# Estimates from a network trained on simulations for known or invented materials (not first-principles results)

[ML-DFT (r2SCAN)] Na3PS4 (I-43m): electronic part of the relative permittivity (εel) = 3.93
[ML-DFT (r2SCAN)] Zn3BeS4 (Pbcn): electronic part of the relative permittivity at the r²SCAN level = 5.33
[ML-DFT (r2SCAN)] Li3PSe4 (Pmn21): electronic part of the relative permittivity at the r²SCAN level = 4.51
[ML-DFT (r2SCAN)] BeZnGe2As4 (I-4): electronic part of the relative permittivity at the r²SCAN level = 12.2
[ML-r2SCAN+U and HSE06] TaMn3Fe2Os2O12 (R3): electronic part of the relative permittivity (εel) = 7.16
[ML-DFT (r2SCAN)] Ca4FeO6 (R3): electronic part of the relative permittivity at the r²SCAN level = 4.85
[ML-DFT (r2SCAN)] Cd3ZnS4 (P-43m): electronic part of the relative permittivity at the r²SCAN level = 5.50
[ML-hybrid DFT (HSE06)] CsPd2S3 (P1): electronic part of the relative permittivity (εel) = 6.80
[ML-DFT (r2SCAN)] Nb2SbO6F (Imma): electronic part of the relative permittivity at the r²SCAN level = 5.85
[ML-HSEsol] Rb2SrBr4 (Cmce): electronic part of the relative permittivity (εel) = 2.56
[ML-DFT (r2SCAN)] Mg15Cu3SbTe15Se3 (I-4): electronic part of the relative permittivity at the r²SCAN level = 5.92
[ML-DFT (r2SCAN)] GaGeS3 (P-31m): electronic part of the relative permittivity at the r²SCAN level = 7.08